Rough figures, taken from calculations and perturbed at random.

With exchange and correlation described by approximate HSE, the E_CBM - E(3-/4-) for tantalum replacing hafnium adjacent to zirconium replacing hafnium in polar orthorhombic hafnium oxide (Pca21, no. 29) (remark: some electrons of Ta_Hf–Zr_Hf(-4) may be the host's own) is about 0.8 eV.
For a system consisting of an indium-vacancy complex in diamond cubic silicon (Fd-3m, no. 227), the approximate HSE E_CBM - E(0/-) is 0.25 eV.
The approximate HSE result for the E_CBM - E(-/2-) of Si on Ga's site next to a vacancy of In in CuAu-I ordered InGaAs2 (P-4m2, an ordered alloy) (remark: Si_Ga–v_In(-1) can rearrange into a lower defect; Si_Ga–v_In(-2) can rearrange into a lower defect; Si_Ga–v_In can rearrange into a lower defect) is about 0.1 eV.
With exchange and correlation described by approximate HSE, the donor ionization energy (+/0) for magnesium replacing boron adjacent to a nitrogen-on-boron antisite defect in h-boron nitride (P63/mmc, no. 194) is about 3.82 eV.
The table lists the approximate HSE E_CBM - E(0/2-) for sulfur replacing oxygen adjacent to an oxygen interstitial in m-hafnium oxide (remark: S_O–O_i(0) has rearranged away from the named sites) as about 2.5 eV.
For the E_CBM - E(0/-) of sodium replacing magnesium adjacent to a vacancy on the magnesium sublattice in rock-salt magnesium oxide, approximate HSE yields 5.7 eV.
Q: What is the approximate HSE E_CBM - E(4+/2+) for a tellurium divacancy in sphalerite-type cadmium telluride? A: 1.25 eV.
Applied to yttrium replacing hafnium adjacent to yttrium replacing hafnium in hafnium silicate (I41/amd, no. 141), approximate HSE gives the E_CBM - E(-/2-) as 6.7 eV.
For N on Se's site next to N on Se's site in 2H-WSe2 (P63/mmc) (remark: N_Se–N_Se(-1) has its parts in two layers; N_Se–N_Se(-2) has its parts in two layers), we find the approximate HSE E_CBM - E(-/2-) to be about 0.94 eV.
According to approximate HSE, the E_CBM - E(0/-) for boron replacing silicon adjacent to boron replacing silicon in β-silicon nitride (P63/m, no. 176) (remark: the host may rearrange around B_Si–B_Si(0)) equals about 3.92 eV.
